Predictions of a model fitted to DFT (not calculations).

ML-r2SCAN predicts that AgAlSeTe (Cc) has a largest thickness coupling k2 of 0.5 %. ML-r2SCAN predicts that barium titanium oxide (Ba4Ti3O10) (Cmce) has an electron density of states mass of 2.5 m_e. ML-r2SCAN+U gives CaTiTc(PO4)3 (Cc) a Young's modulus of 138 GPa. ML-r2SCAN predicts that Zr3RhSi2ZnAl2 (Amm2) has a cohesive energy with spin-orbit coupling of 5.3 eV/atom.